CuFeSi2O6 in C2/c
functional: ML-r²SCAN+U
Curie Weiss temperature: -30 K